crystal, symmetry, case, theory, remark, result
ScNi2Al3 intermetallic, "P6/mmm, No. 191", -, ML-r²SCAN, -, predicted electronic band gap 0.0 eV
TlCl, Pm-3m, (210) surface, ML-r²SCAN+rVV10, -, surface energy 0.3 J/m^2
O25Rh4SSe6, "R-3, No. 148", -, ML-HSE, -, predicted electronic band gap 2.9 eV
Pu4Tl8SeS7O4, C2/c, -, ML-HSE06+D3, -, predicted electronic band gap 1.1 eV
"Si0.46875Ge0.53125/Si0.0625Ge0.8125Sn0.125 heterojunction, coherently strained to (110)-oriented GaAs", -, -, ML-HSE06+SOC, this method failed a lab check, conduction band lineup (Si0.0625Ge0.8125Sn0.125 measured from Si0.46875Ge0.53125) 0.0 eV
Lu5Ir, C2/m, (310) surface, ML-r²SCAN, -, WF 3.4 eV
amorphous SiO2/HfO2 with an oxide layer of 75% Be and 25% Ta, -, -, ML-r²SCAN, a learned potential made the glass; this method failed a lab check; the HfO2 is largely crystalline, Vth shift 0.10 V
ZnO(0001) with a La overlayer, -, -, ML-r²SCAN, -, energy per unit interface area -7.1 J/m^2